Learned estimates of DFT results for real and hypothetical materials (not calculations):

copper magnesium manganese oxide (Cu2Mg22MnO28) (C2/m) / ML-r2SCAN+U+rVV10 (remark: without LO-TO splitting) / highest optical phonon frequency at Γ 656 cm⁻¹
Mg2AlCr3Te8 (R-3m) / ML-r2SCAN+rVV10 (remark: without LO-TO splitting) / highest optical phonon frequency at Γ 294 cm⁻¹
magnesium scandium nitride (Mg3ScN3) (P63/mcm) / ML-r2SCANh (remark: without LO-TO splitting) / highest optical phonon frequency at Γ 714 cm⁻¹
SbAlO4 (I41/amd) / ML-r2SCAN (remark: without LO-TO splitting) / highest optical phonon frequency at Γ 842 cm⁻¹
HfSe2Br2 (C2/m) / ML-r2SCAN+rVV10 (remark: without LO-TO splitting) / highest optical phonon frequency at Γ 287 cm⁻¹
calcium indium sulfide (CaIn4S7) (Pc) / ML-HSEsol (remark: without LO-TO splitting) / highest optical phonon frequency at Γ 378 cm⁻¹
manganese scandium oxide (MnScO3) (Cm) / ML-HSE06 (remark: without LO-TO splitting) / highest optical phonon frequency at Γ 692 cm⁻¹
lithium iron chloride (LiFe2Cl6) (C2) / ML-r2SCAN+U+rVV10 (remark: without LO-TO splitting) / highest optical phonon frequency at Γ 369 cm⁻¹